Calculated results with some random noise added

{"formula": "HfO2", "sg": "P21/c", "case": "Hf-vacancy-assisted migration of Hf-site Nb, monoclinic, triply negative", "xc": "approximate HSE06 hybrid DFT", "E_mig along [0 0 1] [eV]": 3.67}
{"formula": "4H-SiC", "sg": "P63mc", "case": "Cl on C's site next to a vacancy of Si", "xc": "approximate HSE06 hybrid DFT", "remark": "v_Si can rearrange into a lower defect", "binding energy (> 0 is attractive) for neutral pair from neutral constituents [eV]": 7.6}